A machine-learned model estimated all of the following values to approximate the stated functional; they are not calculations or measurements. Some random noise has been added.

The entry for the TiN(001)/Ru-ended RuSi(111) (caesium chloride structure) boundary decorated with 2/3 ML of S (remark: not checked against measurements) records the surrogate r2SCAN relaxed work of separation as about 0.6 J/m2.
Surrogate r2SCAN puts the separation energy per unit area (after relaxation, impurity kept on the side that minimizes the energy) for Ir(111) on rutile-type TiO2(101) with an amount of O equivalent to 0.13 ML between them (remark: not checked against measurements) at 0.7 J/m².
If you need the relaxed work of separation for Y(0001) deposited over H at an areal density of 12.9 nm^-2 on Ta2C(01-11) (anti-CdI2 structure) (remark: this method has passed no lab check, and failed one on pairs that react), surrogate r2SCAN+rVV10 gives 2.3 J/m².
The relaxed work of adhesion that surrogate r2SCAN+rVV10 assigns to the Sn(100)/Li3PO4(110) (lithiophosphate structure) interface after the addition of 1.3e15 atoms/cm² of Mn (remark: this method failed a lab check: a work of adhesion's change between two substrates) is 0.50 J/m².
Here the film-substrate work of separation (including relaxation, with the impurity remaining on the surface where it is more stable) for MoN(0001) (δ-MoN structure) covered first with 4.4e14 C atoms per square centimetre and then with Sn(100) (remark: not checked against measurements) is given by surrogate r2SCAN as about 1.2 J/m².
The value we adopt for the surrogate r2SCAN relaxed film-substrate work of separation of the Re(0001)/rutile-type TiO2(101) junction incorporating Mn at 0.40 monolayer coverage (remark: not checked against measurements) is 1.72 J/m².
For an interface holding Zr impurities at 6.3e14 cm⁻² between In(101) and TiSi-ended Ti5Si3(0001) (Mn5Si3 structure) (remark: not checked against measurements), the surrogate r2SCAN relaxed work of separation is 2.8 J/m².
As for Sr(001) on SnO(001) (litharge structure) with a sheet density of 2.6e14 S atoms per cm² trapped beneath the film (remark: this method failed a lab check: a work of adhesion's change between two substrates), the relaxed separation work (lower of the values for leaving the impurity on the film or on the substrate) with surrogate r2SCAN+rVV10 comes out at about 0.7 J/m².
The surrogate r2SCAN data give the interfacial work of separation for the Mo(110)/rhombohedral perovskite-type LaAlO3(10-10) junction incorporating B at an areal density of 10.7 nm^-2 (remark: not checked against measurements) as 1.24 J/m².
For a layer of Al3Sc(111) on a substrate of HfSi(210) (FeB structure) with N at 3.8 atoms per nm² sandwiched between them (remark: not checked against measurements), the relaxed separation energy per unit area expected from surrogate r2SCAN is 2.1 J/m².
The relaxed film-substrate work of separation obtained with surrogate r2SCAN+rVV10 for an overlayer of Sb(0001) on W2C(111) (ζ-Fe2N structure) with 9.5 atoms/nm² of Mn at the buried interface (remark: this method has passed no lab check, and failed one on pairs that react) is 2.8 J/m2.
Surrogate r2SCAN+rVV10 relaxed separation work for W(110) on FeSi-type RhSi(001) with H at 12.6 atoms per nm² where the two meet (remark: this method has passed no lab check, and failed one on pairs that react): 1.9 J/m².
If you need the interfacial work of separation (both surfaces relaxed, impurity retained by the one that binds it more strongly) for the Sn(100)-on-zircon-type ZrSiO4(101) interface carrying S at 2/3 monolayer coverage (remark: not checked against measurements), surrogate r2SCAN gives 0.58 J/m2.
When TiO2(110) (rutile structure) covered first with a sheet density of 1.0e15 Al atoms per cm² and then with Cu(111) (remark: not checked against measurements) is treated with surrogate r2SCAN, the work of separation (relaxed, with the impurity staying on whichever surface gives the lower energy) is 1.7 J/m².
